{"formula": "Ti2VC3", "sg": "P-3m1", "xc": "ML-r2SCAN", "magnitude of the spin polarisation P at the Fermi energy [%]": 2}